These calculated values have been blurred a little, so none is exact.

Property: metastable (−/0) defect level below the bottom of the conduction band; system: a complex of a C-for-Si substitution and a P-for-Si substitution in α-quartz SiO2 (P3_221, #154) (remark: the host may rearrange around C_Si–P_Si(-1)); approximate HSE06 value: 1.9 eV.
The approximate r²SCAN result for the lowest energy found at a separation of 3.75 Å relative to the nearest-neighbor pair (charge state -1) of a complex of a F-for-O substitution and a Sr-for-Zr substitution in monoclinic ZrO2 is 0.59 eV.
For the metastable (3−/2−) defect level above the top of the valence band for a complex of an Al-for-Zr substitution and a Sr-for-Zr substitution in monoclinic ZrO2, the approximate HSE06 value is about 1.52 eV.
We consider Ge interstitial migration in diamond-cubic C (Fd-3m, #227, 2+ charge state), for which the approximate r²SCAN energy barrier for three-dimensional migration is about 5.43 eV.
